Estimates, from a fitted model

Columns: ML-estimated Poisson's ratio; ML-estimated formation energy [eV/atom]; ML-estimated volume per atom [Å³]; ML-estimated Young's modulus E [GPa]
PtNi₅ | 0.32, -0.07, 11.7, 219
Sc₃Al₂N₅ | 0.22, -1.9, 10.5, 348
ZnCr₂S₃O | 0.30, -1.3, 15.9, 123
CuIr7 | 0.28, 0.03, 13.9, 420
Tb₂SrSc₂O₇ | 0.27, -3.8, 13.2, 207
TiC₀.₅₈₈N₀.₃₉₂ | 0.19, -1.4, 10.1, 486
C4H4O10Ti | 0.27, -1.4, 10.9, 35.5
Dy₃TbSO₉ | 0.30, -3.4, 13.0, 151
B₀.₉Ge₀.₁ | 0.17, 0.00, 8.6, 333
Cu₂Ga₀.₀₄Pb₀.₉₆Se₃ | 0.34, -0.25, 24, 42.1
AlV2 (Fd-3m) | 0.26, -0.19, 14.3, 203
Ge₃Se₄Sn | 0.27, -0.33, 24, 40.4
Ir0.8Ru0.2O2 | 0.34, -0.9, 10.6, 255
ZrBr₀.₈Cl₃.₂ | 0.27, -1.9, 29, 17.7
gadolinium diboride | 0.17, -0.66, 12.4, 288
Ti0.98Ga0.02 | 0.32, -0.05, 17.5, 121